Machine-learning estimates, not calculations

With estimated r²SCAN+rVV10, we obtain for a Bi(01-12) (R-3m)/TaC(100) (Fm-3m) junction a work of separation of 0.95 J/m².
Calculations on an AcH2(111) (Fm-3m)/TiB2(10-12) (P6/mmm) junction with estimated r²SCAN+rVV10 yield a work of separation of 1.89 J/m².
Calculations on Pmmn Ag3Sn(001) on Cmcm Sr3Sn2O7(100) with estimated r²SCAN+rVV10 (remark: this method failed a lab check: work of separation) yield a work of separation of 0.68 J/m².
Calculations on Pm-3m CoAl(110) on Pm-3m Rb3AuO(110) with estimated r²SCAN+rVV10 (remark: this method failed a lab check: work of separation) yield a work of separation of 0.42 J/m².
Calculations on a Mo2GaC(0001) (P63/mmc)/BiAlO3(11-20) (R3c) junction with estimated r²SCAN+rVV10 (remark: this method failed a lab check: work of separation) yield a work of separation of 3.16 J/m².
Calculations on a Ti2InN(0001) (P63/mmc)/Na(110) (Im-3m) junction with estimated r²SCAN+rVV10 yield a work of separation of 1.65 J/m².
With estimated r²SCAN+rVV10, we obtain for P-4m2 InGaAs2(100) [zincblende (110)] on P63/mmc AgAlO2(10-10) a work of separation of 0.68 J/m².
With estimated r²SCAN+rVV10, we obtain for a CuAu3(100) (Pm-3m)/CrB4(101) (Pnnm) junction a work of separation of 3.08 J/m².
With estimated r²SCAN+rVV10, we obtain for a HfW2(100) (Fd-3m)/B6O(01-12) (R-3m) junction (remark: this method failed a lab check: work of separation) a work of separation of 4.85 J/m².
Calculations on a Mo2GaC(10-10) (P63/mmc)/TiO2(110) (P42/mnm) junction with estimated r²SCAN+rVV10 (remark: this method failed a lab check: work of separation) yield a work of separation of 1.17 J/m².
With estimated r²SCAN+rVV10, we obtain for a LaZn5(10-10) (P6/mmm)/Mo2GaC(0001) (P63/mmc) junction a work of separation of 3.8 J/m².
Calculations on the olivine-type BeAl2O4(100)–La(001) interface with estimated r²SCAN+rVV10 (remark: this method failed a lab check: a work of adhesion's change between two substrates) yield a work of separation of 2.06 J/m².
Calculations on Pt(001) on SiO2(110) (rutile structure) with estimated r²SCAN+rVV10 (remark: this method failed a lab check: a work of adhesion's change between two substrates) yield a work of separation of 0.95 J/m².
Calculations on the MgB-terminated aluminium diboride-type MgB2(10−14)–Re(0001) interface with estimated r²SCAN+rVV10 (remark: this method has passed no lab check, and failed one on pairs that react) yield a work of separation of 3.34 J/m².
Calculations on a GaAs(110) (F-43m)/Gd3BiO3(100) (C2/m) junction with estimated r²SCAN+rVV10 yield a work of separation of 1.16 J/m².
With estimated r²SCAN+rVV10, we obtain for a Ta2N(0001) (P-31m)/PtIn2(111) (Fm-3m) junction a work of separation of 2.99 J/m².